| Compound | Symmetry | System | Method | Remark | Result |
|---|---|---|---|---|---|
| MgO (100) (Fm$\bar{3}$m) on CuInS$_{2}$ (110) (I$\bar{4}$2d) | - | - | ML-r2SCAN+rVV10 with HSE06 band edges | - | valence offset (film less substrate) -1.6 eV |
| AgCu2SbSe4 | I-42m | - | ML-DFT (r2SCAN) | - | predicted band gap 0.0 eV |
| GeSb$_{2}$Te$_{4}$ (0001) (R$\bar{3}$m) on InGaP$_{2}$ (001) (P$\bar{4}$m2) [zincblende (100)] | - | - | ML-r2SCAN+rVV10 with HSE06 band edges | - | valence offset (film less substrate) -0.1 eV |
| monolayer BiOI on Pt(100) | - | - | ML-r2SCAN+rVV10 | - | unrelaxed work of separation 1.0 J/m² |
| Al$_{3}$As$_{3}$Er$_{2}$S$_{7}$Zn$_{3}$ | #146 | - | ML-r2SCAN+rVV10 | - | mean lattice thermal conductivity with one isotope of each element at 300 K by the Boltzmann equation in r2SCAN 4 W/(m K) |
| Zr$_{5}$Al$_{3}$C (10$\bar{1}$0) (P6$_{3}$/mcm) grown on BaTiO$_{3}$ (11$\bar{2}$0) (R3m) | - | - | ML-r2SCAN+rVV10 | this method failed a lab check | work of separation 1.9 J/m² |
| TaSe$_{2}$/1L HfSe$_{2}$ | - | - | ML-r2SCAN+rVV10 with HSE06 band edges | this method failed a lab check | electron barrier 0.8 eV |
| BeSiN$_{2}$ (010) (Pna2$_{1}$) grown on Au (111) (Fm$\bar{3}$m) | - | - | ML-r2SCAN+rVV10 | this method failed a lab check | work of separation 1.4 J/m² |
| Y4IrPd3 | Pmm2 | (110) surface | ML-DFT (r2SCAN) | - | work function 3.4 eV |
| S$_{2}$Ta$_{5}$ (111) surface | #12 | - | ML-DFT (r2SCAN) | - | work function 3.7 eV |
| In$_{0.8125}$Ga$_{0.1875}$As–Al$_{0.0625}$Ga$_{0.9375}$As$_{0.75}$Sb$_{0.25}$ heterointerface, pseudomorphic on InP(001) | - | - | ML-HSE06 with spin–orbit coupling | this method failed a lab check | hole barrier from the first layer into the second -0.2 eV |
| ZrZn2 on InGaAs2(110) | - | - | ML-DFT (r2SCAN) | - | interface energy 0.2 J/m² |
| PoTc2O6 | C2/c | - | ML-DFT (r2SCAN) | - | electronic permittivity 11 |
| SrTa$_{2}$O$_{6}$ (001) (Pnma) on Ba$_{2}$ZrS$_{4}$ (001) (I4/mmm) | - | - | ML-r2SCAN+rVV10 with HSE06 band edges | - | valence offset (film less substrate) -2.2 eV |
| Ir(001) on MgSiN2(100) (β-NaFeO2 structure) | - | - | ML-r2SCAN+rVV10 with HSE06 band edges | - | electron barrier 3.5 eV |
| In$_{8}$LuNiPt$_{2}$Rh$_{8}$Y | #160 | - | ML-DFT (r2SCAN) | - | shear modulus 51 GPa |
| F$_{4}$MgSr | #36 | Al dopant on a Mg site, in the growth that favours it most | ML-r2SCAN with HSE06 band edges | further charges may be stable | formation energy with Fermi level in mid gap -2.0 eV |
| Pd$_{3}$Ru$_{4}$Si (112) surface | #123 | - | ML-DFT (r2SCAN) | - | work function 5.0 eV |
| BiHf$_{2}$Rh$_{2}$Sb | #1 | - | ML-DFT (r2SCAN) | - | mean electron mass 0.8 electron masses |
| fcc Rh | - | single gallium impurity atom | ML-DFT (r2SCAN) | - | heat of solution from its element -1.2 eV |
| Ca$_{2}$CdO$_{6}$W | #14 | - | ML-DFT (r2SCAN) | - | shear modulus 62 GPa |
| F$_{5}$RbTc (010) surface | #15 | - | ML-DFT (r2SCAN) | - | ionization potential 5.6 eV |
| Ba2Al2TeIrO12 | C2/m | - | ML-hybrid DFT (HSE06) | - | predicted band gap 1.8 eV |
| FePd$_{4}$Y$_{5}$ | #123 | - | ML-DFT (r2SCAN) | - | bulk modulus 88 GPa |